Machine-learning estimates, not calculations

ML-predicted r2SCAN+rVV10 gives BeSe(100) on top of TbN(100) a work per unit area to separate the interface into two free surfaces of 1.86 J/m².
ML-predicted r2SCAN+rVV10 gives Ho(10-11) on top of RbDyO2(10-11) (remark: this method failed a lab check: work of separation) a work per unit area to separate the interface into two free surfaces of 1.47 J/m².
ML-predicted r2SCAN+rVV10 gives VIr3(110) on top of Au(111) a work per unit area to separate the interface into two free surfaces of 3.21 J/m².
ML-predicted r2SCAN+rVV10 gives Fm-3m MgO(100) on P42/ncm AuI(001) a work per unit area to separate the interface into two free surfaces of 0.27 J/m².
ML-predicted r2SCAN+rVV10 predicts that P63/mmc Ru(0001) on Pm-3m FeNi3(100) has a work per unit area to separate the interface into two free surfaces of 5.04 J/m².
ML-predicted r2SCAN+rVV10 predicts that TaC(100) on top of TlBiS2(10-11) (remark: this method failed a lab check: work of separation) has a work per unit area to separate the interface into two free surfaces of 0.73 J/m².
ML-predicted r2SCAN+rVV10 gives HoTl(100) on top of Cu6Sn5(001) a work per unit area to separate the interface into two free surfaces of 2.82 J/m².
ML-predicted r2SCAN+rVV10 gives P6/mmm AlB2(10-11) on Im-3m Ta(100) a work per unit area to separate the interface into two free surfaces of 3.85 J/m².
ML-predicted r2SCAN+rVV10 gives Cu3Au(111) on top of HfB2(10-11) a work per unit area to separate the interface into two free surfaces of 3.21 J/m².
ML-predicted r2SCAN+rVV10 gives P-3m1 ZrTe2(0001) on Cmcm CrB(111) a work per unit area to separate the interface into two free surfaces of 0.76 J/m².
ML-predicted r2SCAN+rVV10 gives Cmcm Pd3Te2(110) on Pm-3m HfIr3(100) a work per unit area to separate the interface into two free surfaces of 3.68 J/m².
ML-predicted r2SCAN+rVV10 gives Nd2O2Te(103) on top of SrF2(110) a work per unit area to separate the interface into two free surfaces of 0.77 J/m².
ML-predicted r2SCAN+rVV10 predicts that In(110) on top of CdZnTe2(100) [zincblende (110)] (remark: this method failed a lab check: work of separation) has a work per unit area to separate the interface into two free surfaces of 0.47 J/m².
ML-predicted r2SCAN+rVV10 gives Pnma PtGe(001) on P21/c MoO2(100) a work per unit area to separate the interface into two free surfaces of 1.08 J/m².
ML-predicted r2SCAN+rVV10 gives NiS(10-11) on top of YSe(100) a work per unit area to separate the interface into two free surfaces of 1.93 J/m².
ML-predicted r2SCAN+rVV10 gives TiW(111) [bcc (111)] on top of Ru7B3(0001) a work per unit area to separate the interface into two free surfaces of 6.34 J/m².
ML-predicted r2SCAN+rVV10 gives P4mm PbTiO3(100) on C2/c BiO2(11-1) a work per unit area to separate the interface into two free surfaces of 0.85 J/m².
ML-predicted r2SCAN+rVV10 predicts that the Hf(0001)–rock salt-type SrO(001) interface (remark: this method failed a lab check: a work of adhesion's change between two substrates) has a reversible work per unit area to separate the interface into two free surfaces of 1.28 J/m².
ML-predicted r2SCAN+rVV10 gives TiRe(110) on top of NdCd(110) a work per unit area to separate the interface into two free surfaces of 3.2 J/m².
ML-predicted r2SCAN+rVV10 gives KMgH3(100) on top of SnO(001) a work per unit area to separate the interface into two free surfaces of 0.18 J/m².
ML-predicted r2SCAN+rVV10 gives PtAs2(110) on top of BaZrO3(110) a work per unit area to separate the interface into two free surfaces of 1.27 J/m².
ML-predicted r2SCAN+rVV10 predicts that Pm-3m CsCl(110) on I-4 ZnGa2Te4(100) has a work per unit area to separate the interface into two free surfaces of 0.18 J/m².
ML-predicted r2SCAN+rVV10 gives Fe3Al(110) on top of Cr3C2(001) a work per unit area to separate the interface into two free surfaces of 4.89 J/m².
ML-predicted r2SCAN+rVV10 predicts that ZrTe2(0001) on top of CaCN2(01-12) (remark: this method failed a lab check: work of separation) has a work per unit area to separate the interface into two free surfaces of 0.28 J/m².